Estimated by a model fitted to DFT

Crystal  Functional  Remark  Result
Imma Zn<sub>2</sub>SnO<sub>4</sub>(100) [spinel (110)] deposited on Fm-3m HfO<sub>2</sub>(110)  surrogate r2SCAN+rVV10  -  work of separation per unit area 2.45 J m⁻²
Cmcm YSi(010) deposited on R-3m Bi<sub>2</sub>Te<sub>2</sub>S(0001)  surrogate r2SCAN+rVV10  this method failed a lab check: work of separation  work of separation per unit area 1.22 J m⁻²
ScN(001)–Pt<sub>3</sub>Sn(111) interface  surrogate r2SCAN+rVV10  this method failed its lab check  interface separation energy 1.55 J m⁻²
P-62m TaN(11-20) deposited on Pm-3m PrMg(110)  surrogate r2SCAN+rVV10  -  work of separation per unit area 2.82 J m⁻²